Surrogate-model predictions

an YSe (100)/Ru5Si3 (100) junction was studied in estimated r2SCAN+rVV10, where its W_sep equals 2.48 J m⁻².